Values estimated by a neural network for known or invented materials (not simulated directly)

ML-r2SCAN + SOC run on Sn4H16N2O10 (space group P-1) finished: valence spin splitting = 0.00 meV
ML-r2SCAN + SOC run on BiXeF7 (space group P21/c) finished: r2SCAN gap with the coupling = 2.82 eV
ML-r2SCAN run on TiCd (space group Pm-3m) finished: reflectance (550 nm) = 50.3 %
ML-r2SCAN+rVV10 run on In2BiAs2 (space group P-6m2) finished: elastic constant (C44) = 18.0 GPa